Approximate values from a learned model for known or invented materials.

With ML-r2SCAN+rVV10, we obtain for the (103) SnGaLiSe4 surface (I-4) a VBM depth below vacuum of 5.9 eV.

Calculations on the (011) BeTeSe surface (F222) with ML-r2SCAN meta-GGA yield a VBM depth below vacuum of 5.4 eV.

Calculations on the (100) surface of NaSrZrSbO6 (F-43m) with ML-r2SCAN meta-GGA yield a VBM depth below vacuum of 5.1 eV.

With ML-r2SCAN+U, we obtain for the (010) surface of KLuNiO3 (Cmcm) a VBM depth below vacuum of 2.6 eV.

Calculations on the (102) Cu5SiAsS7 surface (P21) with ML-r2SCAN meta-GGA yield a VBM depth below vacuum of 5.2 eV.

With ML-r2SCAN meta-GGA, we obtain for the (221) Sn3In3Cd3UN11 surface (Pnnm) a VBM depth below vacuum of 4.9 eV.

Calculations on the (101) CrFeO3 surface (Pnma) with ML-r2SCAN meta-GGA yield a VBM depth below vacuum of 5.3 eV.

With ML-r2SCAN+U+rVV10, we obtain for the (102) surface of Co2MnV3(PO4)6 (P1) a VBM depth below vacuum of 6.4 eV.